Surrogate-model predictions

formula  functional  interfacial work of separation [J m-2]
Sc₃InN (100) with a Mo₂N (001) overlayer  ML-r2SCAN+rVV10  4.71